Calculated results with some random noise added

As on Si's site next to Te on Si's site in diamond cubic Si (Fd-3m) was studied in approximate HSE06, where its neutral binding energy equals 0.8 eV.
Within approximate HSE06, the P_Si substitutional defect and the Ge-on-Si substitution side by side in 4H-SiC is found to have a binding energy of the neutral pair of -0.28 eV.
Within approximate HSE06, Sc on Hf's site next to interstitial H in monoclinic HfO2 is found to have a binding energy for E_F pinned at the conduction band's bottom of -0.16 eV.
Within approximate HSE06, the C_O-Y_Hf complex in HfZrO4 (Pc) (an ordered alloy) is found to have a complex binding energy, C_O(-1) + Y_Hf(-1) → C_O–Y_Hf(-2) of -0.07 eV.
Within approximate HSE06, Mn on Ga's site next to interstitial N in wurtzite GaN (P63mc) is found to have a binding energy (positive if they attract) (Fermi level at mid-gap) of 1.89 eV.
The N_O-Si_Ge complex in rutile GeO2 (P42/mnm) was studied in approximate HSE06 (remark: N_O–Si_Ge(+4) has rearranged away from the named sites; the host may rearrange around N_O(+4)), where its complex binding energy, N_O(+4) + Si_Ge(0) → N_O–Si_Ge(+4) equals 1.81 eV.
Within approximate HSE06, the Ga_Ge-V_Ge complex in Ge-I is found to have a transition level above valence band (-1/-2) of 0.52 eV.
Ti on Hf's site in hafnon, HfSiO4 was studied in approximate HSE06, where its (0/-1) level measured from the valence band maximum equals 3.89 eV.